## orthorhombic NaFe3N3O12 (Immm)
ML-r2SCAN+U results
effective mass of electrons: 10.8 m_0

## monoclinic ScTiO3F (C2/m)
ML-r²SCAN results
effective mass of electrons: 4.5 m_0

## orthorhombic NaHgVO4 (Cmcm)
ML-r²SCAN results
effective mass of electrons: 1.26 m_0

## trigonal LiNaZrF6 (P312)
ML-r²SCAN results
effective mass of electrons: 17.0 m_0

## tetragonal SrAs4 (P41212)
ML-r2SCAN+rVV10 results
effective mass of electrons: 0.96 m_0

## monoclinic K3Pu2BiS6 (C2/m)
ML-r2SCAN+rVV10 results
effective mass of electrons: 21.1 m_0

## monoclinic CsBe2Cl5 (C2)
ML-r2SCAN+rVV10 results
effective mass of electrons: 0.47 m_0

## orthorhombic C8H24AuIP2 (Cmcm)
ML-r2SCAN+rVV10 results
effective mass of electrons: 0.85 m_0

## tetragonal Li6Ni3In5GaO15 (I-4)
ML-r²SCAN results
effective mass of electrons: 0.37 m_0

## triclinic RbPrCdTe3 (P-1)
ML-r2SCAN+rVV10 results
effective mass of electrons: 0.64 m_0

## Sr2In(OH)7 (C2/c)
ML-r²SCAN results
effective mass of electrons: 0.45 m_0

## triclinic Bi2V3(PO4)6 (P1)
ML-r2SCAN+U+rVV10 results
effective mass of electrons: 19.5 m_0